ML estimates for possibly hypothetical materials (not calculations):

ML-r²SCAN+rVV10 with HSE06 band edges predicts that the monoclinic NbAs2(001)/orthorhombic AlInN2(100) [wurtzite (11-20)] interface (remark: this method failed a lab check) has an electron barrier of 0.43 eV. ML-r²SCAN+rVV10 with HSE06 band edges predicts that F-43m InP(110) on Pbam Ca2SnO4(010), fit 3 has a valence offset (film less substrate) of 2.18 eV. ML-r²SCAN with HSE06 band edges gives Al vacancy in Sb7AlO12 (P-1) (in the growth that favours it most) (remark: further charges may be stable) a formation energy with Fermi level in mid gap of 2.02 eV. ML-r²SCAN+rVV10 with HSE06 band edges gives the hexagonal Hf2S(0001)/cubic ScPtSb(110) interface (remark: this method failed a lab check) an electron barrier of 0.77 eV.